Estimates, from a fitted model

For each compound: ML-estimated high-frequency relative permittivity; ML-estimated band gap [eV]; ML-estimated highest phonon frequency [meV]; ML-estimated formation energy [eV/atom]; ML-estimated average volume per atom [Å³]
Ga₀.₀₅₁₂Al₀.₅₈₈₈In₀.₁₃B₀.₂₃N: 4.43 4.36 128 -1.20 10.33
CuSn₂WS₆: 9.3 1.17 51.2 -0.54 21.5
Tb₂TeO₆: 3.65 3.98 93.4 -2.85 13.26
Cs3Sb2In: 7.0 1.00 21.8 -0.54 46.0
cubic Pb₀.₄Ge₀.₆Te (Fm-3m, No. 225): 30.6 0.37 13.6 -0.27 29.9
Ba0.94Sr0.06F2 (Pnma): 2.25 10.26 40.5 -4.18 18.45
Ge₃.₈₅Zn₀.₁₅P₂.₆₅: 15.8 1.08 44.7 -0.09 20.7
Y₀.₀₃₈₄Al₀.₆₀₁₆In₀.₁₃Ga₀.₂₃N: 4.64 4.01 99.3 -1.20 11.54
Cd0.85Zn0.15F2: 2.40 6.66 51.0 -2.45 12.67
PtAs4: 22.7 0.42 34.1 -0.40 19.44
AlSb₂: 17.5 0.63 34.6 -0.16 26.9
Ba2As2O5: 3.52 3.61 98.4 -2.36 18.10
Ca₅Ge₂S₃Se₄: 6.7 2.28 37.3 -1.69 24.6
cubic Ca₀.₈Ba₀.₂Te (Fm-3m, No. 225): 5.8 3.39 23.2 -1.90 34.2
Al0.3In0.7As: 10.4 1.07 43.5 -0.38 26.1
SnP₂Se₆: 8.6 1.64 54.7 -0.21 26.0
Fe₂Ir₃O₈: 7.9 1.14 88.2 -1.12 10.77
Cs₃CdCl₅: 2.63 5.25 29.7 -2.04 35.1
Ba₁.₉₂Sr₀.₀₈Mg₂Fe₁₂O₂₂: 4.66 2.05 98.5 -2.03 12.54
monoclinic Ga₁.₉Al₀.₁Se₃ (Cc, No. 9): 6.7 2.27 44.3 -0.86 24.7
Mg₀.₃Fe₀.₇O: 4.54 2.02 60.0 -1.95 9.90
MnSi0.92Pb0.08F6: 1.98 6.70 94.2 -3.22 12.52
LiCaIn₃N₄: 6.4 1.65 83.8 -0.42 13.68
Ti3K6CrCl21: 3.26 1.93 45.8 -1.97 26.3
Pb0.86Sn0.14Te: 34.6 0.17 4.99 -0.36 32.9
Cs₃Bi₂RuI₄Cl₉: 3.95 1.46 39.0 -1.22 35.7
B3AuO6 (C2): 3.36 3.03 172 -2.01 10.70
Sr₂Mg₁.₄₃Cu₀.₅₇Fe₁₂O₂₂: 5.1 1.96 93.6 -1.97 11.32
NbBi₇O₁₃: 6.1 2.91 91.5 -1.51 15.61
La₃NbS₃O₄: 5.8 2.16 80.3 -3.02 18.22
Al₀.₃₈₄C₀.₂₅₆In₀.₁₃La₀.₂₃N: 4.81 3.42 203 -1.04 13.44
EuZn₀.₂Cd₁.₈As₂: 14.2 0.80 22.7 -0.73 24.9